{"compound": "amorphous Ta52Si26Y22 oxynitride with 39% N", "method": "an ML model of a learned potential", "density [g/cm³]": 6.09}
{"compound": "(TiO2)0.642(SrO)0.221(Al2O3)0.053(ZrO2)0.084 glass", "method": "ML-r²SCAN", "remark": "a learned potential made the glass", "static dielectric constant": 21.0}